Rough figures, taken from calculations and perturbed at random.

For TiZn on amorphous ZrO2 (remark: a learned potential made the glass), the approximate DFT (r2SCAN) ideal work of separation with unrelaxed surfaces is about 3.15 J m⁻².
The approximate DFT (r2SCAN) result for the dopant segregation energy (interface minus Ge bulk) of Pb in place of Ge or Si at the interface of Ge on Si0.25Ge0.75(001) (1.59×10¹⁴ per cm²) (remark: the alloy is an ordered stand-in) is -0.03 eV.
The ideal work of separation obtained with approximate r²SCAN+rVV10 for the cubic Y$_{2}$C$_{3}$(110)/orthorhombic Cr$_{3}$C(010) interface is about 4.0 J m⁻².
Going by approximate DFT (r2SCAN), the E$_{m}$ along [0 0 1] for Sb migration by the interstitial mechanism in Si2N2O (Cmc21, orthorhombic, charge -1) should be 0.7 eV.
Checked the approximate hybrid DFT (HSE06) pair binding energy for ($\mathrm{Ge_{La}}$-$\mathrm{Hf_{La}}$)$^{0}$ formed from $\mathrm{Ge_{La}}^{1-}$ + $\mathrm{Hf_{La}}^{1+}$ (isolated defects minus complex) for the Hf–Ge complex ($\mathrm{Hf_{La}}$–$\mathrm{Ge_{La}}$) in hexagonal La$_{2}$O$_{3}$ (P-3m1) (remark: the host may rearrange around Ge_La–Hf_La(0)) and got 0.23 eV.
Using approximate hybrid DFT (HSE06), we find that the metastable (1+/0) thermodynamic transition level below the conduction band edge for the H–vacancy complex ($\mathrm{H_{i}}$–$\mathrm{Va_{O}}$) in HfZrO$_{4}$ (Pc, ordered arrangement of the alloy atoms) (remark: the atom fills the vacancy) is about 0.4 eV.
Q: What is the approximate hybrid DFT (HSE06) pair binding energy for neutral defects (isolated defects minus complex) for the H–vacancy complex ($\mathrm{H_{i}}$–$\mathrm{Va_{Mg}}$) in MgO (Fm-3m)? A: 6.77 eV.
When the Mo(B) alloy at 600 K is treated with approximate DFT (r2SCAN), the E$_{seg}$,min is -3.9 eV.
